Estimated by a model fitted to DFT

{"compound": "SrHg(110) [Pm-3m]/HfC(100) [Fm-3m] interface", "method": "ML-r2SCAN+rVV10", "ideal work of separation [J/m^2]": 1.51}
{"compound": "Fm-3m KF(100) on C2/m Al2O3(100)", "method": "ML-r2SCAN+rVV10", "ideal work of separation [J/m^2]": 0.61}
{"compound": "RuAl(110) on TiSi(001) (FeB structure)", "method": "ML-r2SCAN+rVV10", "remark": "this method has passed no lab check, and failed one on pairs that react", "ideal work of separation [J/m^2]": 3.8}
{"compound": "Immm RbO(011) on I-42d AgAlTe2(110)", "method": "ML-r2SCAN+rVV10", "ideal work of separation [J/m^2]": 0.27}
{"compound": "ThRh3(111) [Pm-3m]/Ba2MgWO6(111) [Fm-3m] interface", "method": "ML-r2SCAN+rVV10", "remark": "this method failed a lab check: work of separation", "ideal work of separation [J/m^2]": 2.15}
{"compound": "Mo(111) [Im-3m]/SrAu2O4(110) [I4_1/a] interface", "method": "ML-r2SCAN+rVV10", "remark": "this method failed a lab check: work of separation", "ideal work of separation [J/m^2]": 4.64}
{"compound": "PdGe(011) [Pnma]/Sn(110) [I4_1/amd] interface", "method": "ML-r2SCAN+rVV10", "ideal work of separation [J/m^2]": 1.46}
{"compound": "TlErS2(0001) [R-3m]/GaN(100) [F-43m] interface", "method": "ML-r2SCAN+rVV10", "ideal work of separation [J/m^2]": 0.66}
{"compound": "CoGe2(111) [Cmce]/MnPt(110) [P4/mmm] interface", "method": "ML-r2SCAN+rVV10", "ideal work of separation [J/m^2]": 2.96}
{"compound": "HfGe2(010) [Cmcm]/NaCl(100) [Fm-3m] interface", "method": "ML-r2SCAN+rVV10", "remark": "this method failed a lab check: work of separation", "ideal work of separation [J/m^2]": 0.25}
{"compound": "HfO2(110) [Fm-3m]/Sr4P2O(001) [I4/mmm] interface", "method": "ML-r2SCAN+rVV10", "ideal work of separation [J/m^2]": 0.85}
{"compound": "I4/mcm Ta5Si3(110) on I4/mcm Co2B(110)", "method": "ML-r2SCAN+rVV10", "ideal work of separation [J/m^2]": 5}